## La<sub>2</sub>Ag<sub>5</sub>Sn<sub>2</sub> intermetallic in Amm2
ML-r2SCAN results
colour CIELAB (L*): 79

## Ru<sub>2</sub>AgGa intermetallic in Fm-3m
ML-r2SCAN results
colour CIELAB (L*): 81

## Ta<sub>5</sub>RuRh<sub>4</sub> intermetallic in P4/mmm
ML-r2SCAN results
colour CIELAB (L*): 80

## Ag<sub>2</sub>Pd<sub>9</sub>Al intermetallic in P4/mmm
ML-r2SCAN results
colour CIELAB (L*): 84

## TaTi<sub>4</sub>Cu<sub>4</sub>Zn<sub>4</sub> intermetallic in Cmmm
ML-r2SCAN results
colour CIELAB (L*): 80

## Pd3C in R-3c
ML-r2SCAN results
colour CIELAB (L*): 77

## nickel rhodium selenide (NiRhSe<sub>4</sub>) in P2/m
ML-r2SCAN results
colour CIELAB (L*): 80

## Au2HfTiGa4 in F-43m
ML-r2SCAN results
colour CIELAB (L*): 79

## lanthanum aluminum silicide (LaAl<sub>4</sub>Si<sub>3</sub>) in P-1
ML-r2SCAN results
colour CIELAB (L*): 81

## titanium molybdenum carbide (Ti<sub>2</sub>MoC<sub>2</sub>) in C2/m
ML-r2SCAN results
colour CIELAB (L*): 75

## V6Ir2C in P-62m
ML-r2SCAN results
colour CIELAB (L*): 83

## Sc<sub>5</sub>MgIn<sub>2</sub> intermetallic in Amm2
ML-r2SCAN results
colour CIELAB (L*): 76

## NiPt<sub>3</sub> intermetallic in Cmmm
ML-r2SCAN results
colour CIELAB (L*): 88

## magnesium yttrium germanide (Mg<sub>4</sub>Y<sub>3</sub>Ge<sub>2</sub>) in P-1
ML-r2SCAN results
colour CIELAB (L*): 78

## AgZn<sub>2</sub> intermetallic in Cmcm
ML-r2SCAN results
colour CIELAB (L*): 82

## Ba<sub>2</sub>Pt<sub>9</sub>Al<sub>16</sub> intermetallic in Immm
ML-r2SCAN results
colour CIELAB (L*): 77

## Y3RhGa3As2 in P-62m
ML-r2SCAN results
colour CIELAB (L*): 74

## vanadium palladium sulfide (V<sub>2</sub>PdS<sub>6</sub>) in C2/m
ML-r²SCAN+rVV10 results
colour CIELAB (L*): 70

## Na<sub>3</sub>PtAg intermetallic in Cmmm
ML-r2SCAN results
colour CIELAB (L*): 78

## Cr<sub>4</sub>SiC<sub>2</sub>P in P1
ML-r2SCAN results
colour CIELAB (L*): 77

## yttrium nickel phosphide (YNi<sub>5</sub>P<sub>2</sub>) in Immm
ML-r2SCAN results
colour CIELAB (L*): 76

## Sr<sub>6</sub>Nd<sub>3</sub>Al<sub>5</sub>ZnPt<sub>6</sub> in Pmm2
ML-r2SCAN results
colour CIELAB (L*): 78

## MgSbOs<sub>4</sub> in F-43m
ML-r2SCAN results
colour CIELAB (L*): 84

## Zr2P in Pnma
ML-r2SCAN results
colour CIELAB (L*): 76

## magnesium germanide (MgGe<sub>3</sub>) in I4/mmm
ML-r2SCAN results
colour CIELAB (L*): 90

## Ac<sub>2</sub>La<sub>3</sub>Sc<sub>9</sub>Rh<sub>6</sub> intermetallic in P1
ML-r2SCAN results
colour CIELAB (L*): 76

## HfPt<sub>2</sub>Au intermetallic in P4/mmm
ML-r2SCAN results
colour CIELAB (L*): 76

## ScZnB in P63/mmc
ML-r2SCAN results
colour CIELAB (L*): 74

## gold germanide (Au<sub>5</sub>Ge) in P-1
ML-r2SCAN results
colour CIELAB (L*): 86

## Zn5Al3 in R-3m
ML-r2SCAN results
colour CIELAB (L*): 93

## americium palladium silicide (AmPdSi<sub>2</sub>) in Cmcm
ML-r2SCAN results
colour CIELAB (L*): 75

## cobalt gold silicide (CoAuSi) in Fmmm
ML-r2SCAN results
colour CIELAB (L*): 76